Machine-learning estimates, not calculations

Formula	Symmetry	Case	Method	Result
wurtzite AlN	-	nearest-neighbor pair of an extra, interstitial Mn atom and a Zn_Al substitution	surrogate HSE06	pair binding energy for a Fermi level at mid-gap 1.07 eV
β-Ga2O3	C2/m	complex of Cu substituting for Ga and a Co_i interstitial	ML-predicted HSE06	binding energy of the complex formed via Cu_Ga(0) + Co_i(+2) → Cu_Ga–Co_i(+2) 0.61 eV
germanium	-	complex of Si at a site normally held by Ge and the Ni interstitial at nearest-neighbour separation	ML-predicted HSE06	equilibrium binding energy at the conduction band's bottom 0.1 eV
monoclinic HfO2	P21/c	Ti_Hf-H_i pair	ML-estimated HSE06	binding energy (positive if they attract) (Ti_Hf(-2) + H_i(-1) → Ti_Hf–H_i(-3)) -0.36 eV
α-GaN	-	nearest-neighbor pair of Mo on the Ga site and F at a N site	ML-predicted HSE06	binding energy (positive if they attract) (F_N(+2) + Mo_Ga(0) → F_N–Mo_Ga(+2)) 0.48 eV
α-quartz SiO2	-	O atom at an interstitial site next to interstitial Si	surrogate HSE06	energy gain upon O_i(0) + Si_i(+2) → O_i–Si_i(+2) 1.97 eV
SiGe, ordered as zinc blende (the real alloy is random)	-	nearest-neighbor pair of an extra, interstitial Ni atom and Ga in place of one Si atom	ML-estimated HSE06	binding energy of the -1 complex 0.11 eV
silicon	-	complex of interstitial O and Ni at an interstitial site at nearest-neighbour separation	estimated HSE06	complex binding energy for total charge 0 0.36 eV
Hf0.5Zr0.5O2 in hafnia's polar orthorhombic form, with Hf and Zr in alternate (001) planes	-	O atom at an interstitial site beside a Zr vacancy	surrogate HSE06	binding energy associated with v_Zr(-4) + O_i(0) → v_Zr–O_i(-4) 1.28 eV
periclase (MgO)	-	V_O-C_i pair	ML-estimated HSE06	neutral complex dissociation energy 2.47 eV
β-Si3N4	-	Be on Si's site next to interstitial O	surrogate HSE06	binding energy of the -2 complex 0.77 eV
2H-WSe2	P63/mmc	Lu substituting for W paired with Ga at a site normally held by W at nearest-neighbour distance	ML-estimated HSE06	binding energy (positive if they attract) (between neutral defects) 1.01 eV